- Pt7Ga3 (C2/m): ML-DFT-r2SCAN plasma frequency 3.14 eV